Neural-network predictions for materials that may not exist.

Formula  Space group  Case  Theory  Remark  Trap level Et − Ev (-/0) [eV]
Sr2CaTeO6  Fm-3m, #225  calcium self-interstitial  ML-r²SCAN with HSE06 band edges  further charges may be stable  4.22
nickel dioxide  P-3m1, #164  gadolinium replacing nickel  ML-DFT-HSE06  further charges may be stable; 4f levels left out  1.54
BeP2  C2/c  C on P's site  ML-r²SCAN with HSE06 band edges  further charges may be stable  0.14
La3SbO3  C2/m, #12  indium replacing lanthanum  ML-DFT-HSE06  further charges may be stable  0.24
BaGeTeO6  P312, #149  antisite germanium on the tellurium sublattice  ML-DFT-HSE06  further charges may be stable  1.60
orthorhombic zirconium(IV) nitride  -  niobium replacing zirconium  ML-DFT-HSE06  further charges may be stable  2.25
germanium diphosphide  Pna2_1, #33  selenium replacing phosphorus  ML-r²SCAN with HSE06 band edges  further charges may be stable  1.50
ScYN2  Pmc21  N vacancy  ML-r²SCAN with HSE06 band edges  further charges may be stable  2.32
aluminum tin sulfide Al2SnS4  Cccm, #66  nitrogen replacing sulfur  ML-r²SCAN with HSE06 band edges  further charges may be stable  0.42
zirconium tin selenide ZrSnSe3  Pnma, #62  nitrogen replacing selenium  ML-r²SCAN+rVV10 with HSE06 band edges  further charges may be stable  0.02
SrSn(VO4)2  C2/c, #15  oxygen self-interstitial  ML-r²SCAN with HSE06 band edges  further charges may be stable  3.11
KPH2Br8  P-1  interstitial P  ML-r²SCAN+rVV10 with HSE06 band edges  further charges may be stable  1.80
scandium nitride  Fm-3m, #225  manganese replacing scandium  ML-DD-RSH-CAM  further charges may be stable  0.66
erbium magnesium sulfide Er2MgS4  Fd-3m, #227  iodine replacing sulfur  ML-DFT-HSE06  further charges may be stable; 4f levels left out  3.22
ordered Mg0.5Cd0.5Se  I-42d, #122  antisite cadmium on the selenium sublattice  ML-DFT-HSE06  further charges may be stable  2.75
KNiVO4  R-3  interstitial V  ML-DD-RSH-CAM  further charges may be stable  4.65
copper zinc germanium sulfide  Pmn2_1, #31  antimony replacing germanium  ML-r²SCAN with HSE06 band edges  further charges may be stable  1.11
yttrium orthovanadate  I4_1/a, #88  magnesium replacing yttrium  ML-r²SCAN with HSE06 band edges  further charges may be stable  0.86
V2O3(SeO3)2  P2_1/c, #14  silicon replacing vanadium  ML-r²SCAN+rVV10 with HSE06 band edges  further charges may be stable  1.68
Ac3Ag3Bi4 intermetallic  I-43d, #220  bismuth-site vacancy  ML-DFT-HSE06  further charges may be stable  0.64
As2SeS2  P21/c  N on S's site  ML-r²SCAN+rVV10 with HSE06 band edges  further charges may be stable  0.57
SrBe2N2  I4/mcm  P on N's site  ML-r²SCAN with HSE06 band edges  further charges may be stable  3.45
ordered W0.5Mo0.5S2  Pc, #7  niobium replacing tungsten  ML-DD-RSH-CAM  further charges may be stable  0.08
AgIn3P2Se2  P-4m2, #115  nitrogen replacing selenium  ML-DFT-HSE06  further charges may be stable  0.44
CsAlAs2Se5  P1, #1  lithium replacing selenium  ML-r²SCAN+rVV10 with HSE06 band edges  further charges may be stable  1.48
iridium aluminum hydride IrAlH6  P312, #149  tin replacing hydrogen  ML-DD-RSH-CAM  further charges may be stable  3.15
BeAlInSiN4  R3, #146  phosphorus replacing nitrogen  ML-DFT-HSE06  further charges may be stable  4.24
dicalcium germanide  Pnma, #62  sodium replacing calcium  ML-DFT-HSE06  further charges may be stable  0.00
Ag2S3  Fdd2  S vacancy  ML-DFT-HSE06  further charges may be stable  1.18
titanium tin oxide TiSn2O4  P4_2/mbc, #135  niobium replacing titanium  ML-DD-RSH-CAM  further charges may be stable  2.02
Au2O(SeO3)2  Pba2, #32  fluorine replacing oxygen  ML-DD-RSH-CAM  further charges may be stable  3.08
CuHg2InS4  Pmn21  Cl on S's site  ML-DFT-HSE06  further charges may be stable  0.95